Estimates for ideal, clean interfaces

compound	functional	remark	work of separation [J/m²]
LaNi2(111) [Fd-3m]/Ba3SnO(111) [Pm-3m] junction	ML-r2SCAN+rVV10	-	1.36
LaRu2(111) [Fd-3m]/GeSb2Te4(0001) [R-3m] junction	ML-r2SCAN+rVV10	this method failed a lab check: work of separation	1.57
Fe3Al2Si4(001) [Cmcm]/PbS(111) [Fm-3m] junction	ML-r2SCAN+rVV10	this method failed a lab check: work of separation	1.32
Zr2InN(10-10) [P6_3/mmc]/LiTl(110) [Pm-3m] junction	ML-r2SCAN+rVV10	-	1.34
Fm-3m Cu(110) on Cmce Ba5Sb4(201)	ML-r2SCAN+rVV10	this method failed a lab check: work of separation	1.67
CdBr2(0001) [P6_3mc] [4H polytype]/Al5C3N(0001) [P6_3/mmc] junction	ML-r2SCAN+rVV10	-	0.28
IrGe(001) [Pnma]/BiVO4(010) [C2/c] junction	ML-r2SCAN+rVV10	this method failed a lab check: work of separation	1.17
NbRuSb(100) [F-43m]/Cu2O(110) [Pn-3m] junction	ML-r2SCAN+rVV10	-	2.3
AlN(0001)A [P6_3mc]/TbVO4(100) [I4_1/amd] junction	ML-r2SCAN+rVV10	-	1.76
Zn(0001)–rock salt-type BaO(110) interface	ML-r2SCAN+rVV10	this method failed a lab check: a work of adhesion's change between two substrates	1.1
IrO2(100) [P4_2/mnm]/Ti3B4(001) [Immm] junction	ML-r2SCAN+rVV10	-	5.38
Rh(100) [Fm-3m]/LaGaO3(001) [Pnma] junction	ML-r2SCAN+rVV10	this method failed a lab check: work of separation	1.88